Surrogate-model predictions

SrRuO3(010)/Cr3C2(001) junction by estimated r²SCAN+rVV10 -> work of separation 4.98 J/m²
6H SiC(0001)A/Li2CeN2(0001) junction by estimated r²SCAN+rVV10 -> work of separation 2.18 J/m²
W2C(101)/Ta(110) junction by estimated r²SCAN+rVV10 -> work of separation 5.27 J/m²
ZrTe(11-20)/Pt(100) junction by estimated r²SCAN+rVV10 -> work of separation 3.58 J/m²
Ru(0001)/LaOBr(001) junction by estimated r²SCAN+rVV10 (remark: this method failed a lab check: work of separation) -> work of separation 0.48 J/m²
zinc-blende BN(110)/BaSnF6(10-10) junction by estimated r²SCAN+rVV10 -> work of separation 0.91 J/m²
Cu(100)/Sb(0001) junction by estimated r²SCAN+rVV10 -> work of separation 1.38 J/m²
P63/mcm Sc5Ge3(10-10) on Pm-3m ScAl3(100) by estimated r²SCAN+rVV10 -> work of separation 2.48 J/m²
HfIr3(110)/Cu3Ge(001) junction by estimated r²SCAN+rVV10 -> work of separation 3.75 J/m²
tetragonal MoO2(100)/CoAl(100) junction by estimated r²SCAN+rVV10 -> work of separation 3.21 J/m²
LaNi2(110)/InGaSb2(112) [zincblende (110)] junction by estimated r²SCAN+rVV10 (remark: this method failed a lab check: work of separation) -> work of separation 2.27 J/m²
SrO(100)/Cu2WS4(001) junction by estimated r²SCAN+rVV10 -> work of separation 0.36 J/m²